{"formula": "CuSc5Te8", "sg": "No. 216", "xc": "ML-r2SCAN+rVV10 shifted to the HSE06 gap", "long-wavelength refractive index": 3.02}